A fitted model's guesses for real and hypothetical materials (not first-principles results).

When hexagonal Ca2 Sb1 Se7 Y6 in P6_3/mmc, No. 194 is calculated with ML-optB86b-vdW, the net magnetic moment is 0.00 μB/atom.
We ran ML-r²SCAN+rVV10 on α-CaF2(111) with a HfO2(010) [Pbca] overlayer and found that its interface dipole is 1.3 eV.
We ran ML-r²SCAN shifted to the HSE06 gap on tetragonal As1 Na2 O4 Rb1 in I-42m, No. 121 and found that its refractive index at 589 nm (along c) is 1.6.
We ran ML-r²SCAN+SOC on triclinic Cl4 Cs16 I2 N4 O4 Ru2 Si24 in P-1, No. 2 and found that its conduction spin splitting is 0 meV.